bcc Nb(100) deposited on orthorhombic BaZnOS(010)
functional: ML-r²SCAN+rVV10 with HSE06 band edges
remark: this method failed a lab check
n-SBH: 0.49 eV

I4/mmm NbPd3(112) on C2221 BaNb2O6(010)
functional: ML-r²SCAN+rVV10 with HSE06 band edges
remark: this method failed a lab check
n-SBH: 0.37 eV

D0a TaNi₃(010) deposited on cubic InP(100)
functional: ML-r²SCAN+rVV10 with HSE06 band edges
remark: this method failed a lab check
n-SBH: 0.59 eV

Fd-3m ZrMo2(100) on P-31m CaP2O6(10-12)
functional: ML-r²SCAN+rVV10 with HSE06 band edges
remark: this method failed a lab check
n-SBH: 2.45 eV

orthorhombic Ni₃B(010) deposited on defect chalcopyrite ZnIn₂Se₄(001)
functional: ML-r²SCAN+rVV10 with HSE06 band edges
remark: this method failed a lab check
n-SBH: 0.58 eV

fcc Pd(110) deposited on tetragonal SrTiN₂(001)
functional: ML-r²SCAN+rVV10 with HSE06 band edges
remark: this method failed a lab check
n-SBH: 0.66 eV

hexagonal Ti₂AlC(0001) deposited on cubic PbSe(111), lattice match 3
functional: ML-r²SCAN+rVV10 with HSE06 band edges
remark: this method failed a lab check
n-SBH: -0.45 eV

orthorhombic NiSi(011) deposited on monoclinic Sc₂Si₂O₇(010)
functional: ML-r²SCAN+rVV10 with HSE06 band edges
remark: this method failed a lab check
n-SBH: 1.82 eV

δ-Ni₂Si(001) deposited on monoclinic Nb₂O₅(100)
functional: ML-r²SCAN+rVV10 with HSE06 band edges
remark: this method failed a lab check
n-SBH: 0.28 eV

fcc Au(111) deposited on monoclinic Zn₂V₂O₇(021)
functional: ML-r²SCAN+rVV10 with HSE06 band edges
remark: this method failed a lab check
n-SBH: 0.42 eV

bcc Cr(110) deposited on palmierite-type Ba₃V₂O₈(01-12)
functional: ML-r²SCAN+rVV10 with HSE06 band edges
remark: this method failed a lab check
n-SBH: 0.92 eV

tetragonal Co₂B(101) deposited on fluorite CaF₂(110), lattice match 2
functional: ML-r²SCAN+rVV10 with HSE06 band edges
remark: this method failed a lab check
n-SBH: 3.55 eV

tetragonal CoPt(001) deposited on orthorhombic Rh₂O₃(100)
functional: ML-r²SCAN+rVV10 with HSE06 band edges
remark: this method failed a lab check
n-SBH: 0.99 eV

Pnma Fe3C(010) on R-3m TlBiS2(10-14), fit 2
functional: ML-r²SCAN+rVV10 with HSE06 band edges
remark: this method failed a lab check
n-SBH: -0.30 eV

fcc Au(100) deposited on antifluorite K₂Te(110)
functional: ML-r²SCAN+rVV10 with HSE06 band edges
remark: this method failed a lab check
n-SBH: 1.03 eV

tetragonal Ni₃P(100) deposited on rhombohedral CuFeO₂(01-12)
functional: ML-r²SCAN+rVV10 with HSE06 band edges
remark: this method failed a lab check
n-SBH: 0.83 eV

cubic LiZn(111) deposited on cubic BP(110)
functional: ML-r²SCAN+rVV10 with HSE06 band edges
remark: this method failed a lab check
n-SBH: 1.23 eV

Pm-3m LaMg(100) on P4/nmm WO3(001)
functional: ML-r²SCAN+rVV10 with HSE06 band edges
remark: this method failed a lab check
n-SBH: -0.99 eV

rutile RuO₂(100) deposited on rhombohedral GeSb₂Te₄(0001)
functional: ML-r²SCAN+rVV10 with HSE06 band edges
remark: this method failed a lab check
n-SBH: 0.36 eV

Cmcm SrSn(010) on Pnma SrCaSi(100)
functional: ML-r²SCAN+rVV10 with HSE06 band edges
remark: this method failed a lab check
n-SBH: 0.22 eV

I4/mcm Ta5Si3(101) on P-1 HfZrO4(001) [baddeleyite (001)], fit 2
functional: ML-r²SCAN+rVV10 with HSE06 band edges
remark: this method failed a lab check
n-SBH: 1.20 eV

hexagonal LaGa₂(10-12) deposited on cubic Cu₃NbSe₄(100)
functional: ML-r²SCAN+rVV10 with HSE06 band edges
remark: this method failed a lab check
n-SBH: 0.53 eV

D03 Fe₃Al(110) deposited on orthorhombic Ca₃VN₃(001), lattice match 3
functional: ML-r²SCAN+rVV10 with HSE06 band edges
remark: this method failed a lab check
n-SBH: 0.71 eV

rhombohedral PdCoO₂(0001) deposited on monoclinic Ba₂Bi₂O₅(011)
functional: ML-r²SCAN+rVV10 with HSE06 band edges
remark: this method failed a lab check
n-SBH: 0.81 eV

orthorhombic NbB(001) deposited on cubic SrS(100)
functional: ML-r²SCAN+rVV10 with HSE06 band edges
remark: this method failed a lab check
n-SBH: 0.52 eV

tetragonal V₅Si₃(110) deposited on rhombohedral Ga₂O₃(0001)
functional: ML-r²SCAN+rVV10 with HSE06 band edges
remark: this method failed a lab check
n-SBH: 0.56 eV

antiperovskite Ti₃AlN(111) deposited on cubic InP(110), lattice match 4
functional: ML-r²SCAN+rVV10 with HSE06 band edges
remark: this method failed a lab check
n-SBH: 0.19 eV

cubic SrMg(100) deposited on scheelite-type ZrGeO₄(001)
functional: ML-r²SCAN+rVV10 with HSE06 band edges
remark: this method failed a lab check
n-SBH: 0.77 eV

orthorhombic PdSi(011) deposited on orthorhombic InGaN₂(100) [wurtzite (11-20)]
functional: ML-r²SCAN+rVV10 with HSE06 band edges
remark: this method failed a lab check
n-SBH: -0.13 eV

cubic RuAl(100) deposited on tetragonal MnF₂(100)
functional: ML-r²SCAN+rVV10 with HSE06 band edges
remark: this method failed a lab check
n-SBH: 2.54 eV

hexagonal WC(10-10) deposited on cubic ScPdSb(100)
functional: ML-r²SCAN+rVV10 with HSE06 band edges
remark: this method failed a lab check
n-SBH: 0.53 eV

I4/mmm TiH2(101) on Pm-3m ScF3(110), fit 2
functional: ML-r²SCAN+rVV10 with HSE06 band edges
remark: this method failed a lab check
n-SBH: 1.94 eV